Estimated by a model fitted to DFT

Co2FeAl (100) deposited on NiB (010) was studied in ML-r2SCAN+rVV10, where its W_sep equals 5.2 J m-2.
Within ML-r2SCAN+rVV10, Ac (111) deposited on TiSi (001) is found to have a W_sep of 2.1 J m-2.
Within ML-r2SCAN+rVV10, Nb (100) deposited on ZrSiO4 (110) (remark: this method failed a lab check: work of separation) is found to have a W_sep of 1.7 J m-2.
Mg (10-10) deposited on IrO2 (110) was studied in ML-r2SCAN+rVV10, where its W_sep equals 3.7 J m-2.
Within ML-r2SCAN+rVV10, SiC (110) (F-43m) deposited on K2Se3 (100) is found to have a W_sep of 1 J m-2.
Within ML-r2SCAN+rVV10, Ir (110) deposited on PdHg (110) is found to have a W_sep of 3.3 J m-2.
P4/mmm FePd(101) on P6/mmm La10Si8O3(10-10) was studied in ML-r2SCAN+rVV10, where its W_sep equals 2.7 J m-2.
Rb2Te (110) deposited on NaHoS2 (10-14) was studied in ML-r2SCAN+rVV10, where its W_sep equals 0.3 J m-2.
Pm-3m SrTl(100) on I4/mmm Mn2Au(001) was studied in ML-r2SCAN+rVV10, where its W_sep equals 2.1 J m-2.
Within ML-r2SCAN+rVV10, HfGe2 (010) deposited on DyCl3 (001) (remark: this method failed a lab check: work of separation) is found to have a W_sep of 0.8 J m-2.
Within ML-r2SCAN+rVV10, Nb2GaC (10-10) deposited on VN (100) is found to have a W_sep of 1.9 J m-2.
Within ML-r2SCAN+rVV10, NiSb (10-10) deposited on hexagonal Co (10-10) is found to have a W_sep of 2.8 J m-2.
Within ML-r2SCAN+rVV10, P-6m2 MoP(10-11) on P42/mbc SeO2(100) (remark: this method failed a lab check: work of separation) is found to have a W_sep of 1.3 J m-2.
Within ML-r2SCAN+rVV10, V (110) deposited on Hf2Si (001) is found to have a W_sep of 4.1 J m-2.
PtGe2 (101) deposited on Fe (100) was studied in ML-r2SCAN+rVV10, where its W_sep equals 3.5 J m-2.
TaN-terminated Ta2N (10−11) with an Al (001) overlayer was studied in ML-r2SCAN+rVV10 (remark: this method has passed no lab check, and failed one on pairs that react), where its W_sep equals 2.4 J m-2.
Within ML-r2SCAN+rVV10, SrCN2 (01-12) deposited on RuSi (110) is found to have a W_sep of 0.9 J m-2.
Within ML-r2SCAN+rVV10, SrHfO3 (010) deposited on BaCu2O2 (001) is found to have a W_sep of 2.5 J m-2.
Bi (0001) deposited on Ta2GaC (0001) was studied in ML-r2SCAN+rVV10, where its W_sep equals 1.8 J m-2.
Pd2B (010) deposited on NaBr (100) was studied in ML-r2SCAN+rVV10 (remark: this method failed a lab check: work of separation), where its W_sep equals 0.6 J m-2.
Within ML-r2SCAN+rVV10, CoGe2 (110) deposited on CoF2 (101) (remark: this method failed a lab check: work of separation) is found to have a W_sep of 0.8 J m-2.
B-terminated ScB2 (0001) with a Pt (001) overlayer was studied in ML-r2SCAN+rVV10 (remark: this method has passed no lab check, and failed one on pairs that react), where its W_sep equals 5.1 J m-2.
Within ML-r2SCAN+rVV10, MoP2 (111) deposited on CaMg2As2 (0001) (remark: this method failed a lab check: work of separation) is found to have a W_sep of 1.1 J m-2.
P63/mcm Nb5N6(0001) on P42/mnm TaO2(100) was studied in ML-r2SCAN+rVV10, where its W_sep equals 2.2 J m-2.